These calculated values have been blurred a little, so none is exact.

For the ΔE_seg (In0.25Ga0.75As bulk → interface) of substitutional Sb on the As site at the In0.25Ga0.75As/GaAs(001) interface (sheet concentration of 0.78×10¹⁴ atoms/cm²), approximate DFT-r2SCAN yields -0.03 eV.
Note that the approximate DFT-r2SCAN ΔE_seg (Si0.75Ge0.25 bulk → interface) for S in place of Ge or Si at the interface of Si0.75Ge0.25 on Si(001) (0.84×10¹⁴ per cm²) (remark: the alloy is an ordered stand-in) is about 0.00 eV.
The approximate DFT-r2SCAN result for the ΔE_seg (AlAs bulk → interface) of AlAs on GaAs(001) with H incorporated interstitially at the interface (sheet concentration of 1.56×10¹⁴ atoms/cm²) (remark: a nearly equal site gives another shift) is about 0.03 eV.
The approximate DFT-r2SCAN data give the ΔE_seg (InP bulk → interface) for B substituting for Ga or In at the In0.5Ga0.5As/InP(001) interface (sheet concentration of 0.72×10¹⁴ atoms/cm²) as about -0.05 eV.
Using approximate DFT-r2SCAN, we find that the ΔE_seg (In0.5Al0.5P bulk → interface) for substitutional N on the P site at the In0.5Al0.5P/In0.5Ga0.5P(001) interface (sheet concentration of 1.55×10¹⁴ atoms/cm²) is about 0.02 eV.
The approximate DFT-r2SCAN result for the ΔE_seg (Si0.75Ge0.25 bulk → interface) of an interstitial chlorine impurity at the film-substrate interface of Si0.75Ge0.25 on Si(001) (sheet concentration of 0.84×10¹⁴ atoms/cm²) (remark: the alloy is an ordered stand-in) is 0.0 eV.
Entry for Al0.25Ga0.75N on GaN(0001) with Cl incorporated interstitially at the interface (sheet concentration of 2.85×10¹⁴ atoms/cm²) (remark: a nearly equal site gives another shift): approximate DFT-r2SCAN ΔE_seg (Al0.25Ga0.75N bulk → interface) = about -0.16 eV.
With approximate DFT-r2SCAN, the segregation energy relative to bulk silicon for substitutional Be on Ge or Si sites at the Si0.75Ge0.25/Si(001) interface (sheet concentration of 0.84×10¹⁴ atoms/cm²) (remark: the alloy is an ordered stand-in) is -0.2 eV.
For the ΔE_seg (GaAs bulk → interface) for AlAs on GaAs(001) with F incorporated interstitially at the interface (sheet concentration of 0.78×10¹⁴ atoms/cm²), the approximate DFT-r2SCAN value is -0.78 eV.
In the case of AlN on GaN(0001) with Cl incorporated interstitially at the interface (sheet concentration of 2.85×10¹⁴ atoms/cm²), the ΔE_seg (AlN bulk → interface) from approximate DFT-HSE06 is -0.31 eV.
Next is substitutional S on the Sb site at the InAs/GaSb(001) interface (sheet concentration of 1.33×10¹⁴ atoms/cm²), where approximate DFT-HSE06 puts the ΔE_seg (GaSb bulk → interface) at about -0.27 eV.
For In0.5Ga0.5P on GaAs(001) with F incorporated interstitially at the interface (sheet concentration of 1.56×10¹⁴ atoms/cm²), the ΔE_seg (In0.5Ga0.5P bulk → interface) expected from approximate DFT-HSE06 is about -0.26 eV.
The segregation energy relative to bulk germanium obtained with approximate DFT-HSE06 for Pb in place of Ge or Si at the interface of Ge on Si(111) (1.95×10¹⁴ per cm²) is -0.10 eV.
The approximate DFT-r2SCAN result for the segregation energy relative to bulk germanium of H as an interstitial at the interface of Ge on Si(111) (1.95×10¹⁴ per cm²) is about -0.11 eV.
Turning to substitutional P on the N site at the Al0.25Ga0.75N/GaN(0001) interface (sheet concentration of 2.85×10¹⁴ atoms/cm²), the approximate DFT-r2SCAN ΔE_seg (Al0.25Ga0.75N bulk → interface) amounts to -0.37 eV.
Question: For Cu as an interstitial at the interface of AlN on GaN(0001) (2.85×10¹⁴ per cm²), what is the ΔE_seg (AlN bulk → interface) in approximate DFT-r2SCAN? Answer: about -0.6 eV.
Estimated segregation energy relative to bulk germanium for N_Ge at the GaAs/Ge(001) heterointerface (sheet concentration of 1.55×10¹⁴ atoms/cm²) (approximate DFT-HSE06): about -0.38 eV.
